{"formula": "Mg3Sb2", "sg": "P-3m1", "case": "Al substitutional on Mg (Al(Mg)), in the growth that favours it most", "xc": "ML-r2SCAN+rVV10 with HSE06 band edges", "remark": "further charges may be stable", "defect formation energy with E_F halfway between the VBM and CBM [eV]": 0.32}
{"formula": "Hg3Lu2O6", "sg": "P21/c", "xc": "ML-r²SCAN", "high-frequency dielectric constant ε_∞ (r2SCAN)": 4.77}
{"formula": "CrAs2", "sg": "C2/m", "case": "(20-1) surface", "xc": "ML-RPBE", "adsorption energy of atomic nitrogen at the GGA-RPBE level [eV]": 0.92}
{"formula": "Be5Au on Si(110), with segregated Ca", "xc": "ML-r²SCAN", "interfacial energy σ [J/m2]": 0.60}
{"formula": "BaMg5 (11-20)", "sg": "P6/mmm", "xc": "ML-r²SCAN", "workfunction [eV]": 3.31}
{"formula": "MgS3Zn2", "sg": "Immm", "xc": "ML-r²SCAN", "shear modulus [GPa]": 51}
{"formula": "Sr2TiO3F2", "sg": "P4/nmm", "case": "S on O's site", "xc": "ML-DD-RSH-CAM", "remark": "further charges may be stable", "ε(0/−) − E_v [eV]": 5.22}
{"formula": "CN2Ti", "sg": "P2/c", "xc": "ML-r²SCAN", "mean linear CTE at room temperature [ppm/°C]": 8.9}
{"formula": "Ba2CaUO6", "sg": "P21/c", "xc": "ML-HSE06", "enthalpy of formation [eV/atom]": -3.23}
{"formula": "amorphous AlTiOxNy (Al:Ti = 72:28, O:N = 92:8)", "xc": "ML-r²SCAN", "remark": "a learned potential made the glass", "predicted band gap including tail states [eV]": 2.71}
{"formula": "AsGe2Si3", "sg": "R-3m", "xc": "ML-r²SCAN", "high-frequency dielectric constant": 11.6}
{"formula": "amorphous As37Ge22Se41", "xc": "ML-r2SCAN+rVV10", "remark": "a learned potential made the glass", "ΔE_f [eV/atom]": -0.05}
{"formula": "AuK5P2", "sg": "P63/mmc", "case": "temperature: 300", "xc": "ML-r²SCAN", "isotope-pure κ_ph at room temperature, averaged over directions (BTE, r2SCAN) [W m⁻¹ K⁻¹]": 0.84}
{"formula": "OS3VY", "sg": "I41/amd", "xc": "ML-r2SCAN+D4", "shear modulus [GPa]": 29.2}
{"formula": "CuHfMnPb (1 1 2)", "sg": "P4/nmm", "xc": "ML-RPBE", "adsorption energy of atomic hydrogen at the GGA-RPBE level [eV]": -0.59}
{"formula": "AgNiZr4", "sg": "P4/mmm", "xc": "ML-PBEsol", "enthalpy of formation [eV/atom]": -0.18}
{"formula": "NiAl(110)/SiO2(101) (α-cristobalite type) interface", "xc": "ML-r2SCAN+rVV10", "remark": "this method failed a lab check", "work of separation (WoS) [J/m2]": 0.23}
{"formula": "C3La2Th3Y", "sg": "P3m1", "xc": "ML-r²SCAN", "remark": "without LO-TO splitting", "highest optical phonon frequency at Γ [cm⁻¹]": 404}
{"formula": "B2MgO4", "sg": "R-3", "xc": "ML-r²SCAN", "shear modulus [GPa]": 106}
{"formula": "Nb2Sc3Se3V4", "sg": "R3m", "xc": "ML-r²SCAN", "compression modulus [GPa]": 107}
{"formula": "CdMgSe4Zn2 (1 0 2)", "sg": "I-42m", "case": "from the bulk band edges", "xc": "ML-r2SCAN+rVV10", "ionisation energy [eV]": 6.11}
{"formula": "amorphous YOxNy (O:N = 80:20)", "xc": "ML-r2SCAN with HSE06's shift", "remark": "a learned potential made the glass; this method failed a lab check", "predicted Tauc optical gap [eV]": 3.38}
{"formula": "rhombohedral NaLuS2(10-14)/rhombohedral InBO3(10-14) heterojunction", "xc": "ML-r2SCAN+rVV10 with HSE06 band edges", "valence band discontinuity ΔE_v (positive if higher in NaLuS2) [eV]": 2.10}
{"formula": "amorphous Zn49Sr42W9 oxide", "xc": "ML-r2SCAN with HSE06's shift", "remark": "a learned potential made the glass; this method failed a lab check", "predicted Tauc optical gap [eV]": 3.55}